At the ML-DFT (r2SCAN) level, the Pt-Hg-Zn compound Pt3Hg3Zn2 (space group Pmmm) shows a C11 of 188 GPa.
According to ML-r2SCAN+U shifted to the HSE06 gap, strontium lanthanum cobalt oxide (SrLaCoO4) (space group I4mm) has a no(589 nm) of 2.31.